Y8CSe3Te3 (space group P-3m1) was studied in ML-DFT-r2SCAN, where its interband imaginary permittivity ε″ at 1.25 eV equals 14.2. Within ML-r2SCAN+rVV10, RuPtSe4 (space group P2/m) is found to have an interband imaginary permittivity ε″ at 1.25 eV of 19.3. Ta3AlSnIr2 (space group Cm) was studied in ML-DFT-r2SCAN, where its interband imaginary permittivity ε″ at 1.25 eV equals 22.6. Ti10Nb2Cu6Mo2Ir3 (space group Cm) was studied in ML-DFT-r2SCAN, where its interband imaginary permittivity ε″ at 1.25 eV equals 38.3. CaRuGe5 (space group P4/mmm) was studied in ML-DFT-r2SCAN, where its interband imaginary permittivity ε″ at 1.25 eV equals 36.1. Within ML-DFT-r2SCAN, HfTi3Nb4C6 (space group P1) is found to have an interband imaginary permittivity ε″ at 1.25 eV of 27.0. Sc2Ti3Si4 (space group P21/c) was studied in ML-DFT-r2SCAN, where its interband imaginary permittivity ε″ at 1.25 eV equals 20.8. Within ML-DFT-r2SCAN, Ca2Ni4Sb3P (space group P-4m2) is found to have an interband imaginary permittivity ε″ at 1.25 eV of 19.7. Zr2S (space group C2/m) was studied in ML-DFT-r2SCAN, where its interband imaginary permittivity ε″ at 1.25 eV equals 25.9. Pd2Pt2Au3 (space group C2/m) was studied in ML-DFT-r2SCAN, where its interband imaginary permittivity ε″ at 1.25 eV equals 36.7. Mg3ScAgPd3 (space group Pm-3m) was studied in ML-DFT-r2SCAN, where its interband imaginary permittivity ε″ at 1.25 eV equals 10.3. F4AuTe5 (space group I4/m) was studied in ML-r2SCAN+rVV10, where its interband imaginary permittivity ε″ at 1.25 eV equals 11.1. La5PdAg2 (space group Pbam) was studied in ML-DFT-r2SCAN, where its interband imaginary permittivity ε″ at 1.25 eV equals 31.6. Within ML-DFT-r2SCAN, Mo10PbSi5 (space group I422) is found to have an interband imaginary permittivity ε″ at 1.25 eV of 38.1. SmAsS (space group P4/nmm) was studied in ML-DFT-r2SCAN, where its interband imaginary permittivity ε″ at 1.25 eV equals 7.4. Within ML-DFT-r2SCAN, YCu2N2 (space group I4/mmm) is found to have an interband imaginary permittivity ε″ at 1.25 eV of 4.61. CrNi6Ge6Ir2Pt3 (space group P-3m1) was studied in ML-DFT-r2SCAN, where its interband imaginary permittivity ε″ at 1.25 eV equals 29.4. Within ML-r2SCAN+rVV10, Mg2CoBi2 (space group I41/amd) is found to have an interband imaginary permittivity ε″ at 1.25 eV of 26.2. Within ML-r2SCAN+rVV10, Sr2Y2As2P (space group P3m1) is found to have an interband imaginary permittivity ε″ at 1.25 eV of 2.36. Within ML-r2SCAN+rVV10, BiSc6Se5 (space group C2/m) is found to have an interband imaginary permittivity ε″ at 1.25 eV of 6.9. Within ML-DFT-r2SCAN, Y3Pd20Si6 (space group Fm-3m) is found to have an interband imaginary permittivity ε″ at 1.25 eV of 27.5. Zr3FePd2Zn3 (space group P-62m) was studied in ML-DFT-r2SCAN, where its interband imaginary permittivity ε″ at 1.25 eV equals 26.6. Sr3Pt3Sn (space group Cmcm) was studied in ML-DFT-r2SCAN, where its interband imaginary permittivity ε″ at 1.25 eV equals 19.9. Within ML-DFT-r2SCAN, CaNiAu2Ga4 (space group R-3m) is found to have an interband imaginary permittivity ε″ at 1.25 eV of 22.7. Within ML-DFT-r2SCAN, Sr2MoCo6Si (space group R-3m) is found to have an interband imaginary permittivity ε″ at 1.25 eV of 33.4. Within ML-r2SCAN+rVV10, Ba2S (space group P-3m1) is found to have an interband imaginary permittivity ε″ at 1.25 eV of 6.1. Ca3HfPd4 (space group P4/mmm) was studied in ML-DFT-r2SCAN, where its interband imaginary permittivity ε″ at 1.25 eV equals 29.2. LaHfTaZn2 (space group I4/mmm) was studied in ML-DFT-r2SCAN, where its interband imaginary permittivity ε″ at 1.25 eV equals 29.6. Within ML-DFT-r2SCAN, ZnPdAuIn (space group F-43m) is found to have an interband imaginary permittivity ε″ at 1.25 eV of 1.41. Within ML-DFT-r2SCAN, Y4CuAl3 (space group Pmm2) is found to have an interband imaginary permittivity ε″ at 1.25 eV of 25.3. Within ML-DFT-r2SCAN, Ta5Nb5In8 (space group P3) is found to have an interband imaginary permittivity ε″ at 1.25 eV of 33.5. Ag3ZnAu2 (space group Pmmn) was studied in ML-DFT-r2SCAN, where its interband imaginary permittivity ε″ at 1.25 eV equals 15.1.